| crystal | space group | case | method | remark | result |
|---|---|---|---|---|---|
| RuSi5 | Immm | - | ML-r²SCAN | - | incompressibility 146 GPa |
| 2L-CuBr | - | - | ML-r2SCAN+rVV10 | this method failed a lab check | reversible work of separation per unit interface area 0.28 J/m2 |
| Ag(001) on a La2SiO5(−101) (X1 oxyorthosilicate type) substrate | - | - | ML-r2SCAN+rVV10 | this method failed a lab check | interfacial cleavage energy 0.7 J/m2 |
| P21/c ZrO2(110) on P-3m1 TiS2(0001) | - | - | ML-r2SCAN+rVV10 with HSE06 band edges | - | valence band offset Ev(film) − Ev(substrate) -0.7 eV |
| Fe(110) on a V-terminated VB2(0001) (aluminium diboride type) substrate | - | - | ML-r2SCAN+rVV10 | this method failed a lab check | interfacial cleavage energy 5.3 J/m2 |
| Cu (copper) | Fm-3m | Si in dilute solid solution | ML-r²SCAN | - | dissolution energy from the elemental solute -0.2 eV |
| CuZn(110) on LaAlO3(10−10) (rhombohedral perovskite structure) | - | - | ML-r2SCAN+rVV10 with HSE06 band edges | - | Schottky barrier height for electrons 1.9 eV |
| La8RuAu2 | C2/m | - | ML-r²SCAN | - | formation energy per atom -0.4 eV per atom |
| CaO (calcia) | P6_3/mmc | (21-30) slab | ML-RPBE | - | E_ads(N) from RPBE 1.8 eV |
| UGe7V8O32 | Fmm2 | - | ML-r2SCAN+U | - | formation energy per atom -2.3 eV per atom |
| VS2/single-layer PbI2 junction | - | - | ML-r2SCAN+rVV10 with HSE06 band edges | this method failed a lab check | Schottky barrier height for electrons 1.4 eV |
| Rb3Zn4InF12 | Cm | - | ML-r2SCAN+rVV10 | - | hole effective mass 2.6 m_e |
| Sc2GeTe4 | C2/m | N on Te's site | ML-HSE06 | further charges may be stable | (0/-) defect level above the top of the valence band 0.0 eV |
| KIBrF | R3m | - | ML-r2SCAN+rVV10 | - | hole effective mass 2.0 m_e |
| amorphous Ge16S78Te6 | - | - | ML-r2SCAN+rVV10 | a learned potential made the glass | energy of formation -0.1 eV per atom |
| La7Br12N(013) surface | Amm2 | - | an ML model of the study of adsorption in HSE06+D4 (starting from r2SCAN's structures) | - | energy of adsorption of hydrogen from D4-corrected HSE06 -0.8 eV |